# Surrogate-model predictions (not first-principles results)

[ML-r²SCAN] Ba3Mg3O2 (No. 148): heat of formation = -1.38 eV/atom
[ML-r²SCAN] Fe3Mn2PtSi3 (No. 14): heat of formation = -0.39 eV/atom
[ML-r2SCAN+rVV10] LaNaTe2 (No. 140): heat of formation = -1.53 eV/atom
[ML-r²SCAN] Cu11Mo3NdO21Ru5 (No. 12): heat of formation = -1.22 eV/atom